Formula & Symmetry & Case & Theory & Energy of formation [eV] \\
\hline
NbNiPt2 & I4/mmm & neutral Ni vacancy, Ni-rich & ML-DFT-r2SCAN & 1.20 \\
CuScSn & Imm2 & neutral scandium monovacancy, Sc-rich & ML-DFT-r2SCAN & 2.37 \\